Estimated by a model fitted to DFT

Fm-3m Ag(100) on Pm-3m Ni3Ge(100)
functional: ML-estimated r²SCAN+rVV10
work of separation: 3.4 J/m²

tetragonal LaCuOSe(100)/cubic NaBr(110) junction
functional: ML-estimated r²SCAN+rVV10
work of separation: 0.5 J/m²

Pm-3m NiAl(111) on Pnma IrGe(011)
functional: ML-estimated r²SCAN+rVV10
work of separation: 3.2 J/m²

H-phase Ti2AlN(0001)/orthorhombic Zr3AlN(001) junction
functional: ML-estimated r²SCAN+rVV10
work of separation: 3.7 J/m²

cubic La(111)/TiSi2(010) [Fddd] junction
functional: ML-estimated r²SCAN+rVV10
work of separation: 2.7 J/m²

P4/mbm V3B2(100) on Im-3m Li(111)
functional: ML-estimated r²SCAN+rVV10
work of separation: 2.5 J/m²

Pd(111) on Ni2Si(210) (Co2Si structure)
functional: ML-estimated r²SCAN+rVV10
remark: this method has passed no lab check, and failed one on pairs that react
work of separation: 4 J/m²

P63/mmc Co(10-10) on P63/mmc CaIn2P2(10-10)
functional: ML-estimated r²SCAN+rVV10
remark: this method failed a lab check: work of separation
work of separation: 1.7 J/m²

R32 Ni3S2(10-11) on P31c Si3N4(10-10)
functional: ML-estimated r²SCAN+rVV10
remark: this method failed a lab check: work of separation
work of separation: 1.3 J/m²

cubic BeSe(110)/orthorhombic MgSiN2(010) junction
functional: ML-estimated r²SCAN+rVV10
work of separation: 0.9 J/m²

Fm-3m Pd(110) on Pnma GeS(100)
functional: ML-estimated r²SCAN+rVV10
remark: this method failed a lab check: work of separation
work of separation: 2.4 J/m²

hexagonal MgB2(0001)/hexagonal WC(10-10) junction
functional: ML-estimated r²SCAN+rVV10
work of separation: 4.5 J/m²

tetragonal NbTe4(111)/cubic Na2Se(111) junction
functional: ML-estimated r²SCAN+rVV10
remark: this method failed a lab check: work of separation
work of separation: 0.3 J/m²

cubic CoSi(110)/tetragonal Hf3Te2(001) junction
functional: ML-estimated r²SCAN+rVV10
work of separation: 0.5 J/m²

I4/mcm Ir3Si(101) on R-3c Al2O3(01-12)
functional: ML-estimated r²SCAN+rVV10
remark: this method failed a lab check: work of separation
work of separation: 1.7 J/m²

cubic YZn(100)/t-ZrO2(001) junction
functional: ML-estimated r²SCAN+rVV10
remark: this method failed a lab check: work of separation
work of separation: 2.8 J/m²

Pm-3m FeCo(110) on Fm-3m Cu(100)
functional: ML-estimated r²SCAN+rVV10
work of separation: 3.5 J/m²

ε-Cu15Si4(110)/cubic CoGa(110) junction
functional: ML-estimated r²SCAN+rVV10
work of separation: 3 J/m²

Fm-3m CaO(100) on Pbcn Rh2O3(100)
functional: ML-estimated r²SCAN+rVV10
work of separation: 1.2 J/m²

Fm-3m CoSi2(111) on Pm-3m SrTiO3(100)
functional: ML-estimated r²SCAN+rVV10
remark: this method failed a lab check: work of separation
work of separation: 1.1 J/m²

tetragonal Ag2BaGeS4(001)/monoclinic MgWO4(010) junction
functional: ML-estimated r²SCAN+rVV10
work of separation: 0.5 J/m²

orthorhombic KO(010)/anti-K2NiF4-type Ca4P2O(001) junction
functional: ML-estimated r²SCAN+rVV10
work of separation: 1.1 J/m²

face-centered cubic Pt(100)/cubic LaRh2(110) junction
functional: ML-estimated r²SCAN+rVV10
work of separation: 4 J/m²

tetragonal AlGaAs2(100) [zincblende (110)]/tetragonal Na2HgO2(001) junction
functional: ML-estimated r²SCAN+rVV10
work of separation: 0.3 J/m²

orthorhombic CaSc2O4(001)/tetragonal AgLaOS(001) junction
functional: ML-estimated r²SCAN+rVV10
work of separation: 1 J/m²

P63/mmc Mg(10-10) on P-1 HfZrO4(001) [baddeleyite (001)]
functional: ML-estimated r²SCAN+rVV10
remark: this method failed a lab check: work of separation
work of separation: 1.3 J/m²

C2/m Ni3Sn4(100) on R-3m RbTmO2(0001)
functional: ML-estimated r²SCAN+rVV10
remark: this method failed a lab check: work of separation
work of separation: 0.5 J/m²

I4/mcm Hf2Si(211) on Im-3m Cr(100)
functional: ML-estimated r²SCAN+rVV10
work of separation: 3.2 J/m²

bct In(110)/cubic Ba3SnO(111) junction
functional: ML-estimated r²SCAN+rVV10
work of separation: 1.4 J/m²

hexagonal WB2(0001)/cubic ZrMo2(111) junction
functional: ML-estimated r²SCAN+rVV10
work of separation: 6.4 J/m²

face-centered cubic Rh(100)/scheelite-type CaWO4(001) junction
functional: ML-estimated r²SCAN+rVV10
remark: this method failed a lab check: work of separation
work of separation: 1.1 J/m²

orthorhombic YGe(111)/fcc Cu(100) junction
functional: ML-estimated r²SCAN+rVV10
work of separation: 2.4 J/m²